Crystal, Functional, Remark, VBO (film − the substrate) [eV]
yttrium iodide (0001)/erbium oxyselenide (0001), ML-r2SCAN+rVV10 with HSE06 band edges, 4f levels left out, -2.3
cadmium telluride (100)/strontium titanate (110), ML-r2SCAN+rVV10 with HSE06 band edges, -, 2.3